Read every value below as a machine-learned estimate of what the stated method would give, not as a calculation or measurement. Some random noise has been added.

When Si on the Ge sublattice at the interface of Ge(100) with an overlayer of LaGe (remark: an idealized interface) is treated with surrogate r²SCAN, the dopant segregation energy (best interface site relative to the semiconductor interior, negative if the interface is preferred) is -0.2 eV.
What does surrogate r²SCAN give for the segregation energy (dopant energy at the best interface site minus that inside the semiconductor) of a single O interstitial located at the Si(110)/Nb boundary (remark: an idealized interface)? -0.24 eV.
For Bi on O's site next to interstitial vanadium in rhombohedral LaAlO3 (R-3c), surrogate HSE gives the binding energy (positive if they attract) (between neutral defects) as about 3.5 eV.
The binding energy (energy released when two neutral defects form a neutral pair) that surrogate HSE assigns to an adsorbed Zn atom as a nearest neighbour of one Ni atom adsorbed on the sheet in 1L-MoS$_{2}$ is 1.77 eV.
We report the surrogate r²SCAN interface segregation energy (referenced to the dopant inside the semiconductor, negative if the best interface site attracts it) for a substitutional P atom in the interfacial region of Al/Si(111) (remark: an idealized interface) as about -0.9 eV.
Turning to substitutional Mg on the Si site at the interface of Sn (white tin) on Si(100) (remark: an idealized interface), the surrogate r²SCAN minimum segregation energy (interface minus semiconductor interior, at the most favourable site) amounts to -2.77 eV.
We consider Re at the Mg position paired with N at the O position (Re(Mg)–N(O)) in magnesium oxide (MgO) (Fm-3m), for which the surrogate HSE pairing energy (positive = bound) for neutral pair from neutral constituents is 5.0 eV.
Question: For Hf at an interstitial site next to Cu at an interstitial site in diamond cubic silicon, what is the Eb (neutral defects, energy cost of separating the pair) in surrogate HSE? Answer: about 0.7 eV.
Surrogate r²SCAN predicts the solute segregation energy (energy with the dopant at its preferred interface site less that with it in the semiconductor) for an extra B atom between lattice sites placed at the LaGe-on-Si(100) interface (remark: an idealized interface) to be -3.1 eV.
Q: What is the surrogate HSE pair binding energy for neutral defects (energy released on pairing) for the F–Zn complex (F_P–Zn_In) in ZB InP? A: 1.6 eV.
The table lists the surrogate HSE binding energy Eb (neutral defects, positive = bound) for the Sc(i)–Si(Se) center in zinc selenide (ZnSe) as 3.6 eV.
In surrogate r²SCAN, the work of separation (relaxed, with the impurity staying on whichever surface gives the lower energy) associated with Pt(111) on TiSi-terminated Mn5Si3-type Ti$_{5}$Si$_{3}$(0001) with C at a coverage of 0.43 ML trapped beneath the film (remark: not checked against measurements) is about 2.84 J m⁻².
Method: surrogate r²SCAN; property: solute segregation energy (energy with the dopant at its preferred interface site less that with it in the semiconductor); structure: an extra Nb atom between lattice sites at the plane of contact between Cu and Si(111) (remark: an idealized interface); value: -1.0 eV.
System: the Cl–Mn complex (Cl_{i}–Mn_{i}) in 2H-WSe2; functional: surrogate HSE; pair binding energy for neutral defects (energy cost of separating the pair): 1.48 eV.
Result for a single Se atom replacing Si at the SiGe(100) face beneath a layer of V$_{3}$Ge (relaxed from COD 1538974) (remark: an idealized interface), surrogate r²SCAN level, bulk-to-interface transfer energy (dopant energy at the best interface site minus that in the semiconductor): about -2.9 eV.
Surrogate HSE puts the total association energy (energy released when the vacancy and all dopants come together, all species neutral) for a complex of one vacancy and one Sn and two Sb on adjoining lattice sites in diamond-cubic Ge at 3.71 eV.
